Values estimated by a neural network for possibly hypothetical materials (not simulated directly)

With ML-r²SCAN+rVV10 shifted to the HSE06 gap, we obtain for Ti2WO7 (P2_1/m, #11) a static index of refraction (electronic only) of 2.35.